| crystal | space group | system | functional | remark | (−/0) level relative to the valence band maximum [eV] |
|---|---|---|---|---|---|
| germanium diselenide | I-42d, #122 | fluorine substitutional on selenium (F_Se) | ML-HSE | further charges may be stable | 1.21 |
| K6Si2O7 | P21/c | N on O's site | ML-r2SCAN with HSE06 band edges | further charges may be stable | 2.78 |
| GaInCu2S4 | I-42m, #121 | vacant copper site (Va_Cu) | ML-r2SCAN with HSE06 band edges | further charges may be stable | 0.07 |
| NbO5As | P4/n, #85 | silicon substitutional on arsenic (Si_As) | ML-r2SCAN with HSE06 band edges | further charges may be stable | 1.05 |
| arsenopyrite-type rhodium diantimonide | - | carbon substitutional on antimony (C_Sb) | ML-HSE | further charges may be stable | 0.05 |
| Cu2ZnSnS4 | I-42m | Cu vacancy | ML-r2SCAN with HSE06 band edges | further charges may be stable | 0.04 |
| Mg2SrSb2 | P-3m1, #164 | vacant strontium site (Va_Sr) | ML-r2SCAN+rVV10 with HSE06 band edges | further charges may be stable | 0.00 |
| GaTeCl | Pnnm, #58 | nickel substitutional on tellurium (Ni_Te) | ML-HSE | further charges may be stable | 1.00 |
| AlGaAs2 | R3m, #160 | magnesium substitutional on gallium (Mg_Ga) | ML-DD-RSH-CAM | further charges may be stable | 0.02 |
| HfCa2O4 | Pbam, #55 | nitrogen substitutional on oxygen (N_O) | ML-HSE | further charges may be stable | 2.04 |
| GaTeBr | Pnnm, #58 | molybdenum substitutional on gallium (Mo_Ga) | ML-DD-RSH-CAM | further charges may be stable | 2.30 |
| Na2SnN6H12 | R-3, #148 | vacant hydrogen site (Va_H) | ML-r2SCAN with HSE06 band edges | further charges may be stable | 2.69 |
| SnZnCu2SeS3 | P1, #1 | iron substitutional on zinc (Fe_Zn) | ML-r2SCAN with HSE06 band edges | further charges may be stable | 1.31 |
| MoSe2 | P63/mmc | F on Se's site | ML-HSE | further charges may be stable | 1.39 |
| K2BaCeS4 | Imma | Ce on Ba's site | ML-r2SCAN+rVV10 with HSE06 band edges | further charges may be stable | 2.13 |
| SnAg2MgSe4 | I222, #23 | silver-on-magnesium antisite defect (Ag_Mg) | ML-DD-RSH-CAM | further charges may be stable | 0.25 |
| C5H5NaClN3O3 | P21212 | N vacancy | ML-DD-RSH-CAM | further charges may be stable | 4.87 |
| MgBa3B8O16 | C2/c, #15 | vacant oxygen site (Va_O) | ML-r2SCAN with HSE06 band edges | further charges may be stable | 6.14 |
| norsethite barium magnesium carbonate | R-3c, #167 | chlorine substitutional on oxygen (Cl_O) | ML-r2SCAN with HSE06 band edges | further charges may be stable | 3.65 |
| magnesium sesquicarbide | C2/m, #12 | silicon substitutional on carbon (Si_C) | ML-HSE | further charges may be stable | 1.71 |
| Fe2RbS3 | Cmcm, #63 | fluorine substitutional on sulfur (F_S) | ML-HSE | further charges may be stable | 2.05 |
| CuAg2PS4 | Pmn21, #31 | vacant silver site (Va_Ag) | ML-HSE | further charges may be stable | 0.08 |
| leiteite zinc metaarsenite | - | gold substitutional on arsenic (Au_As) | ML-r2SCAN+rVV10 with HSE06 band edges | further charges may be stable | 2.25 |
| dicalcium aluminate | Ima2, #46 | cobalt substitutional on calcium (Co_Ca) | ML-r2SCAN with HSE06 band edges | further charges may be stable | 3.88 |
| cobalt triarsenide | Im-3, #204 | hydrogen interstitial defect (H_i) | ML-r2SCAN with HSE06 band edges | further charges may be stable | 0.16 |
| BaAl2O7B2 | R32, #155 | silicon substitutional on boron (Si_B) | ML-HSE | further charges may be stable | 4.59 |
| KBaGdTe3Au2 | P-421m | F on Te's site | ML-HSE | further charges may be stable | 0.89 |
| Si2B11P | Cmc21, #36 | bismuth substitutional on phosphorus (Bi_P) | ML-r2SCAN with HSE06 band edges | further charges may be stable | 2.43 |
| GaSe | C2/m | Sb on Se's site | ML-r2SCAN with HSE06 band edges | further charges may be stable | 0.43 |
| silver metaborate | Cc, #9 | scandium substitutional on boron (Sc_B) | ML-r2SCAN with HSE06 band edges | further charges may be stable | 2.26 |
| BeZnS2 | I-42d, #122 | interstitial sulfur (S_i) | ML-r2SCAN+rVV10 with HSE06 band edges | further charges may be stable | 2.94 |
| MgSnB2O6 | R-3, #148 | aluminum substitutional on tin (Al_Sn) | ML-r2SCAN with HSE06 band edges | further charges may be stable | 1.70 |